Machine-learning estimates, not calculations

Calculations on the Sr2GeSe4(010) [Ama2]/potassium trisulfide (100) [Cmc2_1] interface with surrogate r2SCAN+rVV10 yield an ideal work of separation (W_sep) of 0.8 J/m2.

Calculations on I-42m V3S(100) on R-3m KErTe2(10-14) with surrogate r2SCAN+rVV10 (remark: this method failed a lab check: work of separation) yield an ideal work of separation (W_sep) of 1.7 J/m2.

With surrogate r2SCAN+rVV10, we obtain for the pentamolybdenum trisilicide (101) [I4/mcm]/LiPb(01-12) [R-3m] interface an ideal work of separation (W_sep) of 1.9 J/m2.

With surrogate r2SCAN+rVV10, we obtain for the carbon(0001) [P6_3/mmc]/titanium monosilicide (001) [Pnma] interface an ideal work of separation (W_sep) of 0.5 J/m2.

With surrogate r2SCAN+rVV10, we obtain for the VIr3(100) [Pm-3m]/niobium diantimonide (10-1) [C2/m] interface an ideal work of separation (W_sep) of 3.1 J/m2.

Calculations on Im-3m Na(100) on Pm-3m NiAl(110) with surrogate r2SCAN+rVV10 yield an ideal work of separation (W_sep) of 1.2 J/m2.

With surrogate r2SCAN+rVV10, we obtain for Fd-3m ScNi2(111) on Pm-3m TiRe(111) an ideal work of separation (W_sep) of 4.5 J/m2.

With surrogate r2SCAN+rVV10, we obtain for Pm-3m LaZn(110) on F-43m InP(110) (remark: this method failed a lab check: work of separation) an ideal work of separation (W_sep) of 1.8 J/m2.

Calculations on the TbMg(111) [Pm-3m]/RbO(011) [Immm] interface with surrogate r2SCAN+rVV10 (remark: this method failed a lab check: work of separation) yield an ideal work of separation (W_sep) of 0.7 J/m2.

With surrogate r2SCAN+rVV10, we obtain for the Zr3Te(110) [I-4]/cadmium sulfide (110) [F-43m] interface (remark: this method failed a lab check: work of separation) an ideal work of separation (W_sep) of 3 J/m2.

Calculations on the yttrium sesquicarbide (110) [I-43d]/Ba3Nb2O8(01-12) [R-3m] interface with surrogate r2SCAN+rVV10 (remark: this method failed a lab check: work of separation) yield an ideal work of separation (W_sep) of 1.3 J/m2.

Calculations on scandium(0001) on a Sc-terminated aluminium diboride-type scandium diboride (0001) substrate with surrogate r2SCAN+rVV10 (remark: this method has passed no lab check, and failed one on pairs that react) yield a separation work of 2.8 J/m2.